* Cu5Mo4O12 (No. 12), neutral copper vacancy (VCu), Cu-rich: ML-r2SCAN defect formation energy 0.29 eV
* Hf5Zn4 (No. 193), neutral hafnium vacancy (VHf), Hf-rich: ML-r2SCAN defect formation energy 2.13 eV
* B4Ca3In5Ir2Pt5 (No. 69), neutral calcium vacancy (VCa), Ca-rich: ML-r2SCAN defect formation energy 3.01 eV
* Mo3Na2O10 (No. 15), neutral oxygen vacancy (VO), O-rich: ML-r2SCAN defect formation energy 3.46 eV